Machine-learning estimates, not calculations

formula & functional & work of separation [J/m²] \\
\hline
BaMg2Sb2 (0001) (P-3m1) with a Bi2Te2S (0001) (R-3m) overlayer & ML-estimated r²SCAN+rVV10 & 0.4 \\